Neural-network predictions:

Task: estimate the ML-r2SCAN+rVV10 result for amorphous (SiO2)0.693(Al2O3)0.196(Y2O3)0.111 (remark: a learned potential made the glass).
Answer: density 3.0 g cm⁻³

Q: What does ML-r2SCAN+rVV10 give for amorphous Sn87Ge8Ga5 oxide (remark: a learned potential made the glass)?
A: The density is 6.4 g cm⁻³.

Q: What does ML-r2SCAN+rVV10 give for amorphous B61Al22Bi11Mg6 oxide (remark: a learned potential made the glass)?
A: The density is 3.3 g cm⁻³.

Q: What does ML-r2SCAN+rVV10 give for amorphous (GeO2)0.62(SnO2)0.35(ZnO)0.03 (remark: a learned potential made the glass)?
A: The density is 4.9 g cm⁻³.

Task: estimate the ML-DFT (r2SCAN) result for amorphous Zr65B17Cr13P5 (remark: a learned potential made the glass).
Answer: density 6.2 g cm⁻³

Task: estimate the ML-r2SCAN+rVV10 result for amorphous (SiO2)0.713(ZnO)0.128(Al2O3)0.064(CaO)0.096 (remark: a learned potential made the glass).
Answer: density 2.7 g cm⁻³

Task: estimate the ML-r2SCAN+rVV10 result for amorphous (Nb2O5)0.615(Bi2O3)0.094(TiO2)0.154(HfO2)0.137 (remark: a learned potential made the glass).
Answer: density 5.1 g cm⁻³

Task: estimate the ML-r2SCAN+rVV10 result for amorphous Zr0.72Y0.28O1.175N0.457 (remark: a learned potential made the glass).
Answer: density 5.4 g cm⁻³

Task: estimate the ML-r2SCAN+rVV10 result for amorphous (ZnO)0.58(GeO2)0.39(SiO2)0.03 (remark: a learned potential made the glass).
Answer: density 4.9 g cm⁻³

Task: estimate the ML-r2SCAN+rVV10 result for amorphous Ga19Sb17Se64 (remark: a learned potential made the glass).
Answer: density 4.9 g cm⁻³

Q: What does ML-r2SCAN+rVV10 give for amorphous (SiO2)0.67(SrO)0.21(TiO2)0.12 (remark: a learned potential made the glass)?
A: The density is 3.0 g cm⁻³.

Task: estimate the ML-r2SCAN+rVV10 result for amorphous B49Al45Hf6 oxide (remark: a learned potential made the glass).
Answer: density 3.0 g cm⁻³

Q: What does ML-r2SCAN+rVV10 give for amorphous Ta25Si33Se42 (remark: a learned potential made the glass)?
A: The density is 6.4 g cm⁻³.

Task: estimate the ML-r2SCAN+rVV10 result for amorphous Al0.6Si0.4O1.322N0.252 (remark: a learned potential made the glass).
Answer: density 2.9 g cm⁻³

Task: estimate the ML-r2SCAN+rVV10 result for amorphous Si0.92In0.08O0.265N1.13 (remark: a learned potential made the glass).
Answer: density 3.3 g cm⁻³

Task: estimate the ML-r2SCAN+rVV10 result for amorphous Ta89Ba11 oxide (remark: a learned potential made the glass).
Answer: density 7.4 g cm⁻³